Values estimated by a neural network for real and hypothetical materials (not simulated directly)

monoclinic Ca₂P₂Se₆ in P2₁/c, No. 14, (010) facet, from the bulk band edges by ML-r2SCAN meta-GGA → E_vac − E_VBM 6.12 eV
tetragonal TiCoCF₁₁ in P4, No. 75 by ML-r²SCAN+U → shear modulus 11.6 GPa
Ce (001) on InTaO₄ (010) by ML-r²SCAN+rVV10 (remark: this method failed a lab check) → interfacial cleavage energy 2.67 J/m^2
monoclinic hafnium triselenide (HfSe₃) in P2₁/m, No. 11, Br_Se by ML-HSE06 hybrid DFT (remark: further charges may be stable) → (0/−1) thermodynamic transition level above the valence band edge 1.01 eV
amorphous Mo70Si30 oxynitride with 6% N by ML-r²SCAN+rVV10 (remark: a learned potential made the glass) → formation energy per atom (E_form) -2.36 eV/atom
tetragonal MgAlSi in P4/nmm, No. 129, (100) facet by ML-r2SCAN meta-GGA → work function Φ 4.03 eV
trigonal Rb₂AlV₂SbS₂O₁₆ in P3̄m1, No. 164 by ML-r2SCAN meta-GGA → average linear thermal expansion coefficient at 300 K 15.4 ppm/K
CaHfₓSn₁₋ₓO₃ (x = 0.25)/LaLuₓY₁₋ₓO₃ (x = 0.75) heterostructure, coherently strained to (001)-oriented KTa₀.₇₅Nb₀.₂₅O₃ by an ML model of a dielectric-dependent hybrid+SOC (remark: this method failed a lab check) → conduction band discontinuity ΔEc (positive if higher in the second layer) 2.19 eV
tetragonal Ba₃GeO₅ in I4/mcm, No. 140 by ML-r2SCAN meta-GGA → ion-clamped dielectric constant 3.68
cubic Co₂TiP in Fm3̄m, No. 225, (111) facet by ML-r2SCAN meta-GGA → work function Φ 4.72 eV
tetragonal La₃Al₂Sn₆Ru₂ in I4/mmm, No. 139 by ML-r2SCAN meta-GGA → predicted energy band gap 0.00 eV
ScNi₂/InAs (100) Schottky junction by ML-r²SCAN with HSE06 band edges (remark: this method failed a lab check) → electron barrier height -0.55 eV
monoclinic rubidium hexatitanate (Rb₂Ti₆O₁₃) in C2/m, No. 12 by ML-DD-r²SCANH → predicted energy band gap 5.20 eV
crystalline CuPt on ZrO₂, interfacial oxygen 2 nm⁻² by ML-r2SCAN meta-GGA (remark: a learned potential made the glass; this method failed a lab check) → effective metal work function 5.36 eV
BeAlHf2N4 in P4/mmm, (110) surface by ML-r2SCAN meta-GGA → work function Φ 2.39 eV
Ti₂Pd₃/O-terminated diamond (110) Schottky junction by ML-r2SCAN meta-GGA → interface energy -3.22 J/m^2
rhombohedral SrLaPS in R3m, No. 160 by ML-r²SCAN+rVV10 → heat of formation -2.11 eV/atom
Sr2NiZn2 in C2/m, (100) surface by ML-r²SCAN+rVV10 → specific surface energy 0.65 J/m^2
La₀.₅Y₀.₅Al₀.₇₅Sc₀.₂₅O₃/BaTiO₃ heterostructure, coherently strained to (001)-oriented KTaO₃ by an ML model of a dielectric-dependent hybrid+SOC (remark: this method failed a lab check) → valence band discontinuity ΔEv (positive if higher in the first layer) -0.35 eV
rhombohedral Sc₃Rh₄Sn in R3̄m, No. 166 by ML-r2SCAN meta-GGA → bare plasma frequency ωpl 3.44 eV
Zn (0001) on MgAl₂O₄ (001) by ML-r²SCAN+rVV10 with HSE06 band edges → electron barrier height 3.15 eV
CaSnO₃/LaₓY₁₋ₓScO₃ (x = 0.5) heterostructure, coherently strained to (001)-oriented SrSnO₃ by an ML model of a dielectric-dependent hybrid+SOC (remark: this method failed a lab check) → valence band discontinuity ΔEv (positive if higher in the first layer) -0.76 eV
Co₃Se₄ in bilayer form by ML-r²SCAN+rVV10 (remark: this method failed a lab check) → reversible work of separation per unit interface area 0.461 J/m^2
monoclinic Ba₂CaAl₂CdSe₇ in C2/c, No. 15, (110) facet by an ML model of the study of adsorption in HSE06+D4 (starting from r²SCAN's structures) → E_ads of COOH (HSE06+D4) -0.09 eV
orthorhombic Cu₂SiS₃ in Imm2, No. 44 by ML-r²SCAN+rVV10 → B0 93 GPa
SrBeZnN2 in P312, Sr and Zn on each other's sites, charge: 0 by ML-r2SCAN meta-GGA → formation energy of a close antisite pair 3.65 eV
La2Ge7Ga3 in P2/m by ML-r2SCAN meta-GGA → electron-phonon resistivity at 300 K 49 μΩ·cm
monoclinic CeY₇O₁₂ in C2/c, No. 15, (011) facet, from the bulk band edges by ML-r2SCAN meta-GGA → E_vac − E_VBM 3.31 eV
rhombohedral magnesium carbodiimide (MgCN₂) in R3̄m, No. 166, V_N by ML-HSE06 hybrid DFT (remark: further charges may be stable) → (+1/0) thermodynamic transition level above the valence band edge 4.08 eV
Li4MoO5 in C2/m by ML-r2SCAN meta-GGA → static dielectric constant ε0 24.3
monolayer Bi2Se3 on As(01-12) by ML-r²SCAN+rVV10 with HSE06 band edges (remark: this method failed a lab check) → electron barrier height -0.67 eV
Ni₂Ge/diamond (100) Schottky junction by ML-r²SCAN with HSE06 band edges (remark: this method failed a lab check) → electron barrier height 4.48 eV